Machine-learning estimates, not calculations

We ran ML-HSE06 on arsenic at a boron site next to chlorine at a nitrogen site in bulk hexagonal BN (remark: shallow levels aren't counted) and found that its transition level above valence band (+1/0) is 2.95 eV.
We ran surrogate HSE06 on the nearest-neighbour pair of the C_i defect and the F interstitial in 2H-WSe2 (remark: shallow levels aren't counted) and found that its position of the +1/0 level above the VBM is 1.08 eV.
We ran ML-r2SCAN on Pd_int with charge +2 in Si (Fd-3m) (diamond-cubic) and found that its hopping barrier for long-range diffusion is 0.73 eV.
When a nearest-neighbor pair of a copper atom at an interstitial site and a Si_Al substitution in theta-Al2O3 is calculated with estimated HSE06, the binding energy of the pair in charge state +3 is -0.97 eV.
When the P_Hf-W_Hf complex in polar orthorhombic HfO2 (Pca21) is calculated with surrogate HSE06, the binding energy at E_F = the host's own trapped hole's level is 0.49 eV.
We ran surrogate HSE06 on Nb occupying one In site immediately neighbouring a single Y atom replacing In in bixbyite In2O3 and found that its binding energy when E_F lies at the host's own trapped hole's level is 0.13 eV.
When a single Be interstitial in the first coordination shell of Y substituting for Ga in cubic GaAs is calculated with estimated HSE06, the Fermi-level-dependent binding energy at the conduction band's bottom is 0.27 eV.
When F on O's site next to interstitial Na in monoclinic ZrO2 is calculated with surrogate HSE06, the binding energy for all-neutral constituents is 0.42 eV.
We ran surrogate HSE06 on F on the O sublattice and S on the O sublattice on neighbouring sites in rutile TiO2 (P42/mnm) (remark: shallow levels aren't counted) and found that its transition level above valence band (+5/+3) is 1.25 eV.
When the Ge_Si-Ti_C complex in 4H-SiC is calculated with ML-predicted HSE06, the defect-pair binding energy for Ge_Si(0) + Ti_C(0) → Ge_Si–Ti_C(0) is 0.09 eV.
We ran surrogate HSE06 on the first-neighbour pair formed by substitutional Ti on the Cu site and interstitial Co in cuprite Cu2O and found that its reaction energy gain for Ti_Cu(+1) + Co_i(+1) → Ti_Cu–Co_i(+2) is -0.39 eV.
We ran ML-predicted HSE06 on the Na_Ga-V_Ga pair in beta-Ga2O3 and found that its binding energy associated with Na_Ga(-2) + v_Ga(-1) → Na_Ga–v_Ga(-3) is -0.19 eV.